Compound, Space group, Functional, Reflectance at 550 nm [%]
Sc3Si6PoPdRh3, Cmcm, ML-DFT-r2SCAN, 49.0
Ir2PdSn3Y3, P-62m, ML-DFT-r2SCAN, 46.5